Crystal	Theory	Remark	εs
amorphous Hf42Y25Al20Zr13 oxynitride with 7% N	ML-DFT (r2SCAN)	a learned potential made the glass	19
amorphous Ge26As11Se28Te35	ML-DFT (r2SCAN)	a learned potential made the glass	16
Al₀.₆₂Ge₀.₂₈Ta₀.₁Ox glass	ML-DFT (r2SCAN)	a learned potential made the glass	9
Nb–Zr–B–H glass (57 at.% Nb, 10 at.% Zr, 19 at.% B and 14 at.% H, ρ = 2.462 g/cm³)	ML-DFT (r2SCAN)	a learned potential made the glass	17
NbWOx glass (Nb:W = 94:6)	ML-DFT (r2SCAN)	a learned potential made the glass	23
SiCaOx glass (Si:Ca = 89:11)	ML-DFT (r2SCAN)	a learned potential made the glass	4.8
Ge–As–Se glass (57 at.% Ge, 15 at.% As and 28 at.% Se)	ML-DFT (r2SCAN)	a learned potential made the glass	21
Hf₀.₄₁Zr₀.₃₂Ti₀.₁₉Y₀.₀₈Ox glass	ML-DFT (r2SCAN)	a learned potential made the glass	22
Zn₀.₅₆Ti₀.₂₉B₀.₁₅Ox glass	ML-DFT (r2SCAN)	a learned potential made the glass	16
amorphous Al69Hf31 oxide	ML-DFT (r2SCAN)	a learned potential made the glass	12
amorphous Ti87Ba13 oxynitride with 44% N	ML-DFT (r2SCAN)	a learned potential made the glass	31
Sn–Ge–Se glass (5 at.% Sn, 23 at.% Ge and 72 at.% Se)	ML-DFT (r2SCAN)	a learned potential made the glass	9